These calculated values have been blurred a little, so none is exact.

When Mg on Zr's site next to Mg on Zr's site in monoclinic ZrO2 (P21/c) is treated with approximate PBE0, the association energy (energy cost of separating the pair) for Mg_Zr′′ + Mg_Zr′′ → (Mg_Zr-Mg_Zr)′′′′ is about -0.61 eV.
This section concerns the hydrogen-phosphorus pair (H_i–P_Si) in beta-Si3N4 (remark: some electrons of P_Si–H_i(-4) may be the host's own; P_Si–H_i(-4) may not be converged; some electrons of P_Si(-3) may be the host's own), whose association energy (energy cost of separating the pair) for P_Si′′′ + H_i′ → (P_Si-H_i)′′′′ in approximate PBE0 is -0.38 eV.
System: the oxygen-antimony pair (O_i–Sb_Si) in zincblende Si0.5Ge0.5 (an ordered alloy); functional: approximate DFT-r2SCAN; association energy (energy cost of separating the pair) for Sb_Si^• + O_i^× → (Sb_Si-O_i)^•: -0.23 eV.
Going by approximate DFT-HSE06, the association energy (energy cost of separating the pair) for Fermi energy at mid-gap for a vanadium substitutional on silicon complexed with a phosphorus substitutional on silicon in 4H-SiC (No. 186) should be 0.40 eV.
For the oxygen-tin pair (O_i–Sn_In) in bixbyite In2O3 (No. 206), we find the approximate DFT-r2SCAN association energy (energy cost of separating the pair) for Sn_In^• + O_i^× → (Sn_In-O_i)^• to be about 0.1 eV.
In this work, the association energy (energy cost of separating the pair) for Fermi energy at the valence band edge for the silicon-magnesium pair (Si_B–Mg_B) in c-BN at the approximate DFT-HSE06 level is about 0.4 eV.
